| crystal | space group | system | functional | remark | result |
|---|---|---|---|---|---|
| K3GePo3 | C2/c | interstitial Li | an ML model of the study of a defect (r2SCAN+rVV10, against HSE06's band edges) | further charges may be stable | mid-gap defect formation energy in the most favourable chemical-potential limit 0.4 eV |
| GdO4V | P-1, #2 | Gd self-interstitial, defect formation energy minimized over growth conditions | ML-r2SCAN with HSE06 band edges | further charges may be stable | ΔHf (EF = E_VBM + Eg/2) 1.5 eV |
| OSe3Zn4 | Pmn21, #31 | vacancy on the Zn sublattice, defect formation energy minimized over growth conditions | ML-r2SCAN with HSE06 band edges | further charges may be stable | ΔHf (EF = E_VBM + Eg/2) 2.0 eV |
| AlGaSr2Te5 | Cmc21, #36 | Sr-on-Al antisite defect, defect formation energy minimized over growth conditions | ML-r2SCAN+rVV10 with HSE06 band edges | further charges may be stable | ΔHf (EF = E_VBM + Eg/2) 1.1 eV |
| GaAl3Sb4 | P-43m | Pr on Ga's site, in the growth that favours it most | ML-r2SCAN+rVV10 with HSE06 band edges | further charges may be stable | ΔHf (EF = E_VBM + Eg/2) 2.5 eV |
| ScWN3 | P21/m | interstitial H, in the growth that favours it most | ML-r2SCAN with HSE06 band edges | further charges may be stable | ΔHf (EF = E_VBM + Eg/2) 0.1 eV |
| Cs3S3Sc | C2/m, #12 | P substitutional on S, defect formation energy minimized over growth conditions | ML-r2SCAN+rVV10 with HSE06 band edges | further charges may be stable | ΔHf (EF = E_VBM + Eg/2) 1.2 eV |
| Ca3CuMn3N4NaO12 | P21/c, #14 | Cu self-interstitial, defect formation energy minimized over growth conditions | ML-r2SCAN with HSE06 band edges | further charges may be stable | ΔHf (EF = E_VBM + Eg/2) 2.2 eV |
| Mg4NaP3 | P4/mmm, #123 | Mg-on-Na antisite defect, defect formation energy minimized over growth conditions | ML-r2SCAN+rVV10 with HSE06 band edges | further charges may be stable | ΔHf (EF = E_VBM + Eg/2) 0.2 eV |
| AgAsMgS3 | P213, #198 | P substitutional on S | an ML model of the study of a defect (r2SCAN, against HSE06's band edges) | further charges may be stable | mid-gap defect formation energy in the most favourable chemical-potential limit 2.6 eV |
| CuGaTe4Zn2 | I-42m, #121 | Br substitutional on Zn | an ML model of the study of a defect (r2SCAN, against HSE06's band edges) | further charges may be stable | mid-gap defect formation energy in the most favourable chemical-potential limit 1.9 eV |
| Sr4Hf3O10 | I4/mmm | Hf on Sr's site, in the growth that favours it most | ML-r2SCAN with HSE06 band edges | further charges may be stable | ΔHf (EF = E_VBM + Eg/2) -0.8 eV |
| cubic O8Ti3Zn2 | - | Ir substitutional on Ti | an ML model of the study of a defect (r2SCAN, against HSE06's band edges, with one trapped carrier's self-interaction removed) | further charges may be stable | mid-gap defect formation energy in the most favourable chemical-potential limit 0.7 eV |
| ZnCO3 | P3121 | interstitial Zn, in the growth that favours it most | ML-r2SCAN with HSE06 band edges | further charges may be stable | ΔHf (EF = E_VBM + Eg/2) 3.1 eV |
| AgSScSe2Sr | Cmcm, #63 | vacancy on the Se sublattice, defect formation energy minimized over growth conditions | ML-r2SCAN+rVV10 with HSE06 band edges | further charges may be stable | ΔHf (EF = E_VBM + Eg/2) 2.5 eV |
| BeCN2 | Cmc21, #36 | Li at an interstitial site | an ML model of the study of a defect (r2SCAN, against HSE06's band edges) | further charges may be stable | mid-gap defect formation energy in the most favourable chemical-potential limit 1.5 eV |
| GaNi2SbTi2 | I-42d, #122 | Ge substitutional on Sb, defect formation energy minimized over growth conditions | ML-r2SCAN with HSE06 band edges | further charges may be stable | ΔHf (EF = E_VBM + Eg/2) 0.4 eV |
| As4BeSi2Zn | Pc, #7 | Be self-interstitial, defect formation energy minimized over growth conditions | ML-r2SCAN with HSE06 band edges | further charges may be stable | ΔHf (EF = E_VBM + Eg/2) 2.7 eV |
| ordered Sc0.125Ga0.875N | Cm, #8 | Si substitutional on N, defect formation energy minimized over growth conditions | ML-r2SCAN with HSE06 band edges | further charges may be stable | ΔHf (EF = E_VBM + Eg/2) 5.2 eV |
| K4(H2Nb2O7)2·H2O | C2/c, #15 | H self-interstitial, defect formation energy minimized over growth conditions | ML-r2SCAN with HSE06 band edges | further charges may be stable | ΔHf (EF = E_VBM + Eg/2) -0.1 eV |
| Li2S6SiSnSr | I-42m, #121 | Sb substitutional on Sn, defect formation energy minimized over growth conditions | ML-r2SCAN+rVV10 with HSE06 band edges | further charges may be stable | ΔHf (EF = E_VBM + Eg/2) 0.8 eV |
| ordered Mg0.25Hg0.25Cd0.5Se | I-42m, #121 | Cd-on-Mg antisite defect, defect formation energy minimized over growth conditions | ML-r2SCAN+rVV10 with HSE06 band edges | further charges may be stable | ΔHf (EF = E_VBM + Eg/2) 0.0 eV |
| Ga2SnTe | I-42d | Y on Ga's site | an ML model of the study of a defect (r2SCAN, against HSE06's band edges) | further charges may be stable | mid-gap defect formation energy in the most favourable chemical-potential limit 2.4 eV |
| CuO3V | R-3, #148 | C substitutional on O, defect formation energy minimized over growth conditions | ML-r2SCAN with HSE06 band edges | further charges may be stable | ΔHf (EF = E_VBM + Eg/2) 5.2 eV |